Estimated by a model fitted to DFT

According to estimated r2SCAN+rVV10, tetragonal Sr2Nb5O9 (001) on a tetragonal Ta4N5 (001) substrate has a work of interfacial separation of 3.3 J/m².

At the estimated r2SCAN+rVV10 level, tetragonal MoO2 (101) on a cubic Ni3Ge (110) substrate shows a work of interfacial separation of 2.6 J/m².

At the estimated r2SCAN+rVV10 level, Fm-3m Ni(100) on Fm-3m KCl(100) (remark: this method failed a lab check: work of separation) shows a work of interfacial separation of 0.4 J/m².

At the estimated r2SCAN+rVV10 level, Pbcm PbO(100) on I4/mmm Li2CN2(101) shows a work of interfacial separation of 0.3 J/m².

According to estimated r2SCAN+rVV10, cubic HfN (100) on a tetragonal NbIr (101) substrate has a work of interfacial separation of 3.1 J/m².

According to estimated r2SCAN+rVV10, tetragonal Ni2B (211) on a TiO2 (110) (P42/mnm) substrate (remark: this method failed a lab check: work of separation) has a work of interfacial separation of 1.2 J/m².

At the estimated r2SCAN+rVV10 level, Im-3m W(100) on P63/mmc Ti(10-11) shows a work of interfacial separation of 5.9 J/m².

At the estimated r2SCAN+rVV10 level, Mg(0001) on SiO2(110) (rutile structure) (remark: this method failed a lab check: a work of adhesion's change between two substrates) shows a work of separation (WoS) of 1 J/m².